Predictions of a model fitted to DFT for materials that may not exist

Within ML-hybrid DFT (HSE06), antisite silicon on the rhenium sublattice in monoclinic ReSi3P3 in #6 (remark: further charges may be stable) is found to have a (+/0) defect level above the top of the valence band of 0.35 eV.
W on Ta's site in Li2TaNbO6 in R3 was studied in ML-DD-RSH-CAM (remark: further charges may be stable), where its (+/0) defect level above the top of the valence band equals 4.62 eV.
A vacancy on the oxygen sublattice in garnet Lu3Li3Te2O12 was studied in ML-r²SCAN with HSE06 band edges (remark: further charges may be stable), where its (+/0) defect level above the top of the valence band equals 2.38 eV.
A platinum-for-tin substitution in orthorhombic SnHf2N4 in #74 was studied in ML-r²SCAN with HSE06 band edges (remark: further charges may be stable), where its (+/0) defect level above the top of the valence band equals 0.74 eV.
A lithium-for-zinc substitution in monoclinic V2ZnO6 in #12 was studied in ML-hybrid DFT (HSE06) (remark: further charges may be stable), where its (+/0) defect level above the top of the valence band equals 0.63 eV.
A silicon-for-aluminum substitution in tetragonal Al2CaO4 in #91 was studied in ML-hybrid DFT (HSE06) (remark: further charges may be stable), where its (+/0) defect level above the top of the valence band equals 5.91 eV.
Within ML-DD-RSH-CAM, antisite tin on the nitrogen sublattice in orthorhombic SnZnN2 in #33 (remark: further charges may be stable) is found to have a (+/0) defect level above the top of the valence band of 1.25 eV.
Within ML-hybrid DFT (HSE06), a vacancy on the rhodium sublattice in orthorhombic SbAs2RhSe5 in #36 (remark: further charges may be stable) is found to have a (+/0) defect level above the top of the valence band of 0.31 eV.
Within ML-hybrid DFT (HSE06), antisite oxygen on the nitrogen sublattice in orthorhombic Ni2BO2N in #36 (remark: further charges may be stable) is found to have a (+/0) defect level above the top of the valence band of 2.26 eV.
Within ML-r²SCAN+rVV10 with HSE06 band edges, a chromium-for-aluminum substitution in orthorhombic AlSr3P3 in #64 (remark: further charges may be stable) is found to have a (+/0) defect level above the top of the valence band of 0.69 eV.
A nickel-for-zinc substitution in monoclinic ordered Mg0.75Zn0.25O in #8 was studied in ML-r²SCAN with HSE06 band edges (remark: further charges may be stable), where its (+/0) defect level above the top of the valence band equals 1.62 eV.
A native nitrogen interstitial in monoclinic WScN3 in #15 was studied in ML-hybrid DFT (HSE06) (remark: further charges may be stable), where its (+/0) defect level above the top of the valence band equals 1.57 eV.